Surrogate-model predictions

[estimated HSE] monoclinic HfO2 in No. 14, titanium dopant on a hafnium site adjacent to a selenium dopant on an oxygen site (TiHf–SeO): binding energy (> 0 is attractive) for EF at midgap = 0.75 eV
[ML-estimated HSE] α-Al2O3, manganese in an interstitial position adjacent to an iron dopant on an aluminum site (Mn_i–Fe_Al) (remark: shallow levels aren't counted): acceptor level (-1/0) above Ev = 5.95 eV